Machine-learning estimates for materials that may not exist (not first-principles results):

[ML-r2SCAN+rVV10 with HSE06 band edges] Rh(111) on La-ended La2SiO5(010) (X1 oxyorthosilicate structure): electron Schottky barrier = 2.87 eV
[ML-r2SCAN with HSE06 band edges] monoclinic Ir2VTaSi2 (space group Pm), missing vanadium atom (remark: further charges may be stable): ε(+/0) − E_v = 0.74 eV
[an ML model of a dielectric-dependent hybrid + SOC] PbHf0.25Ti0.75O3/KTaO3 on BaSn0.5Ti0.5O3(001) (remark: this method failed a lab check): valence band offset ΔE_v (positive if lower in the second layer) = 0.87 eV
[ML-r2SCAN+U] orthorhombic Cr2ScYO8 (space group F222): incompressibility = 147 GPa